Rough figures, taken from calculations and perturbed at random

Task: estimate the approximate HSE06 result for a complex of a sodium atom occupying a tin site and interstitial hydrogen in α-SnO (P4/nmm) (remark: at or just beyond a band edge in HSE06).
Answer: position of the 0/-2 level above the VBM 0.5 eV

Q: What does approximate HSE06 give for a Sn_Zn substitution in wurtzite ZnO?
A: The +2/+1 level, VBM-referenced is 2.23 eV.

Task: estimate the approximate HSE06 result for the nearest-neighbour configuration of the Zn_Al substitutional defect and the Ga_Al substitutional defect in α-Al2O3 (remark: some electrons of Ga_Al–Zn_Al(-3) may be the host's own).
Answer: (-1/-3) level measured from the valence band maximum 7.64 eV

Task: estimate the approximate HSE06 result for a complex of substitutional As on the C sublattice and substitutional Sn on the C sublattice in C (Fd-3m) (remark: As_C–Sn_C(+1) may not be converged; As_C–Sn_C(0) may not be converged).
Answer: +1/0 thermodynamic level (from VBM) 4.52 eV

Task: estimate the approximate HSE06 result for the Ca_Y-V_O pair in bixbyite Y2O3 (remark: at or just beyond a band edge in HSE06).
Answer: (-1/-2) level measured from the valence band maximum 5.61 eV

Task: estimate the approximate HSE06 result for nitrogen substituting for boron paired with a boron vacancy in h-BN.
Answer: transition level for -1/-2 relative to the VBM 3.09 eV

Q: What does approximate HSE06 give for an interstitial Cu atom adjacent to C at a site normally held by Si in alpha-quartz SiO2 (P3221) (remark: C_Si–Cu_i can rearrange into a lower defect)?
A: The thermodynamic +2/+1 level above the valence band is 2.4 eV.

Q: What does approximate HSE06 give for a complex of Al occupying one Si site and P at a site normally held by Si at nearest-neighbour separation in hafnon, HfSiO4 (remark: Al_Si–P_Si(-2) has rearranged away from the named sites; Al_Si–P_Si(-4) has rearranged away from the named sites; some electrons of Al_Si–P_Si(-4) may be the host's own)?
A: The -2/-4 thermodynamic level (from VBM) is 6.69 eV.

Task: estimate the approximate HSE06 result for the F_O-N_O complex in hexagonal La2O3 (remark: F_O–N_O(+2) has rearranged away from the named sites; the host may rearrange around F_O–N_O(+2); F_O–N_O(+1) is lower with its parts further apart).
Answer: E(+2/+1) − E_VBM 1.63 eV

Q: What does approximate HSE06 give for the Al-on-Sc substitution adjacent to Zr occupying one Sc site in cubic Sc2O3 (Ia-3)?
A: The thermodynamic charge transition level (+1/0) from the valence band is 4.76 eV.

Task: estimate the approximate HSE06 result for the V_O-H_i complex in argutite (GeO2) (remark: the atom fills the vacancy).
Answer: ε(+3/+1) − E_V 2.09 eV

Q: What does approximate HSE06 give for Ga replacing a Zr atom paired with Sr replacing a Zr atom in monoclinic ZrO2 (P21/c) (remark: the host may rearrange around Ga_Zr–Sr_Zr(-1))?
A: The thermodynamic charge transition level (-1/-3) from the valence band is 1.77 eV.

Q: What does approximate HSE06 give for W on the Hf sublattice paired with a vacant O site at nearest-neighbour distance in Hf0.5Zr0.5O2 in hafnia's polar orthorhombic form, with Hf and Zr in alternate (001) planes?
A: The location of ε(+4/+3) above the valence band edge is 3.11 eV.

Task: estimate the approximate HSE06 result for a complex of the Al_Si substitutional defect and a single Cl atom replacing C at nearest-neighbour separation in 4H-SiC.
Answer: +1/0 level, VBM-referenced 2.7 eV

Task: estimate the approximate HSE06 result for a nitrogen atom occupying a sulfur site next to a vacant sulfur site in tungstenite (WS2) (P63/mmc).
Answer: transition level above valence band (+1/0) 0.62 eV

Q: What does approximate HSE06 give for As on Si's site next to interstitial F in diamond cubic Si (Fd-3m)?
A: The transition level above valence band (+2/0) is 0.74 eV.